ML-DFT (r2SCAN) gives Mg2Zn3SeO4 (I-4m2) (at 300 K) an isochoric heat capacity of 2.44 MJ/(m³ K).
ML-DFT (r2SCAN) gives Sr3Ga4B2S12 (P21) (at 300 K) an isochoric heat capacity of 1.60 MJ/(m³ K).
ML-r²SCAN+rVV10 gives Ba2SrCaSb2Te (Immm) (at 300 K) an isochoric heat capacity of 1.02 MJ/(m³ K).
ML-r²SCAN+rVV10 predicts that Zn5Cu8Si3Sn6Te12S6 (I-42m) (at 300 K) has an isochoric heat capacity of 1.54 MJ/(m³ K).
ML-DFT (r2SCAN) gives BaNbF7 (P21/m) (at 300 K) an isochoric heat capacity of 2.41 MJ/(m³ K).
ML-r²SCAN+rVV10 predicts that Rb3CuTe2 (R-3c) (at 300 K) has an isochoric heat capacity of 0.96 MJ/(m³ K).
ML-r²SCAN+U gives YFeTeO6 (P-31c) (at 300 K) an isochoric heat capacity of 2.47 MJ/(m³ K).
ML-DFT (r2SCAN) predicts that Ca3Al2Si3O12 garnet (at 300 K) has an isochoric heat capacity of 2.66 MJ/(m³ K).
ML-DFT (r2SCAN) predicts that Zn2In4SiGeO12 (R3) (at 300 K) has an isochoric heat capacity of 2.77 MJ/(m³ K).
ML-DFT (r2SCAN) predicts that ZrBe8Sn7As16 (I-4) (at 300 K) has an isochoric heat capacity of 1.63 MJ/(m³ K).
ML-DFT (r2SCAN) gives Dy3MoO6(BO3) (P63) (at 300 K) an isochoric heat capacity of 2.50 MJ/(m³ K).
ML-r²SCAN+rVV10 predicts that AcCl3 (R-3m) (at 300 K) has an isochoric heat capacity of 1.34 MJ/(m³ K).
ML-r²SCAN+rVV10 gives BaCaZnBi2 (Cmc21) (at 300 K) an isochoric heat capacity of 1.24 MJ/(m³ K).
ML-r²SCAN+U predicts that ZnMoF4 (Cmmm) (at 300 K) has an isochoric heat capacity of 2.73 MJ/(m³ K).
ML-DFT (r2SCAN) gives Li2Zn2Ge4O11 (P-1) (at 300 K) an isochoric heat capacity of 2.52 MJ/(m³ K).
ML-r²SCAN+U predicts that MnHfTiO6 (P42nm) (at 300 K) has an isochoric heat capacity of 2.88 MJ/(m³ K).
ML-DFT (r2SCAN) gives Er3Ga5O12 (Ia-3d) (at 300 K) an isochoric heat capacity of 2.79 MJ/(m³ K).
ML-r²SCAN+rVV10 gives KBa4Bi3O (I4/mcm) (at 300 K) an isochoric heat capacity of 1.08 MJ/(m³ K).
ML-r²SCAN+U predicts that langasite-type Sr3Ga2Ge4O14 (at 300 K) has an isochoric heat capacity of 2.38 MJ/(m³ K).
ML-r²SCAN+rVV10 predicts that Sr2GeTe2S2 (P21/m) (at 300 K) has an isochoric heat capacity of 1.36 MJ/(m³ K).
ML-r²SCAN+rVV10 gives TiGeO4 (P21212) (at 300 K) an isochoric heat capacity of 3.03 MJ/(m³ K).
ML-DFT (r2SCAN) gives YAgSn (F-43m) (at 300 K) an isochoric heat capacity of 1.58 MJ/(m³ K).
ML-DFT (r2SCAN) gives La3Lu13O24 (Cm) (at 300 K) an isochoric heat capacity of 2.33 MJ/(m³ K).
ML-DFT (r2SCAN) predicts that SrPtS2 (Cmcm) (at 300 K) has an isochoric heat capacity of 1.60 MJ/(m³ K).
ML-r²SCAN+U gives ZnMg2F6 (P42/mnm) (at 300 K) an isochoric heat capacity of 3.06 MJ/(m³ K).
ML-DFT (r2SCAN) predicts that Y3MgInS7 (P63) (at 300 K) has an isochoric heat capacity of 1.76 MJ/(m³ K).
ML-DFT (r2SCAN) gives ZnPTeO5F (P21) (at 300 K) an isochoric heat capacity of 2.29 MJ/(m³ K).
ML-DFT (r2SCAN) gives La3MgAlS7 (P63) (at 300 K) an isochoric heat capacity of 1.62 MJ/(m³ K).
ML-DFT (r2SCAN) gives Ca2YbSbO6 (Cc) (at 300 K) an isochoric heat capacity of 2.51 MJ/(m³ K).
ML-DFT (r2SCAN) gives Na14Ge2O9 (P-3) (at 300 K) an isochoric heat capacity of 2.40 MJ/(m³ K).
ML-DFT (r2SCAN) predicts that Sb2O5 (Cmcm) (at 300 K) has an isochoric heat capacity of 2.33 MJ/(m³ K).
ML-DFT (r2SCAN) predicts that CaMoN3 (R3c) (at 300 K) has an isochoric heat capacity of 2.47 MJ/(m³ K).